Learned estimates of DFT results for materials that may not exist (not calculations).

* R-3 chromium(III) chloride (0001) covered by P4₂/mnm nickel fluoride (100): ML-r²SCAN+rVV10 with HSE06 band edges valence band step from the substrate to the film -1.07 eV
* Fd-3m germanium(110) covered by P2₁/m hafnium trisulfide (001), lattice match 2: ML-r²SCAN+rVV10 with HSE06 band edges valence band step from the substrate to the film -1.38 eV
* P-3m1 AgScSe2(0001) on Pm-3m BaSnO3(100): ML-r²SCAN+rVV10 with HSE06 band edges valence band step from the substrate to the film 2.13 eV
* Fm-3m SrSe(100) on I4/mcm KInTe2(100): ML-r²SCAN+rVV10 with HSE06 band edges valence band step from the substrate to the film 0.49 eV